At the ML-DFT (r2SCAN) level, Pt3Ni2Ca (Imma) shows a modulus of rigidity (G) of 77 GPa. According to ML-DFT (r2SCAN), Mg8GeSi3O16 (P-4m2) has a modulus of rigidity (G) of 103 GPa.